Predictions of a model fitted to DFT.

Formula & Symmetry & Theory & G-modulus [GPa] \\
\hline
LiLa3Nb2O8Br4 & C2/c & ML-r²SCAN & 28.9 \\
Ti$_3$Mn$_2$C$_3$Te$_2$ & P6$_3$/mmc & ML-r²SCAN & 65 \\
LiGa$_5$Ge & P4/nmm & ML-r2SCAN+rVV10 & 26.1 \\
Cu$_2$Si$_5$H$_3$N$_4$ClO$_7$ & P$\bar{1}$ & ML-r²SCAN & 21.9 \\
Sr$_8$CoNb$_3$ & P6$_3$mc & ML-r²SCAN & 10.8 \\
Zr$_3$Sn$_2$S$_8$ & C2/m & ML-r²SCAN & 18.0 \\
ordered Hf$_{0.5}$Ti$_{1.5}$O$_3$ & Cmcm & ML-r²SCAN & 94 \\
Ga2AgS3 & Cmce & ML-r2SCAN+D4 & 18.3 \\